# ML estimates (not simulated directly)

Within an ML model of a dielectric-dependent hybrid with spin–orbit coupling, LaInO3/Ba0.5Pb0.5Sn0.25Ti0.75O3 on SrTiO3(001) (remark: this method failed a lab check) is found to have a conduction-band edge of Ba0.5Pb0.5Sn0.25Ti0.75O3 above that of LaInO3 of -1.81 eV.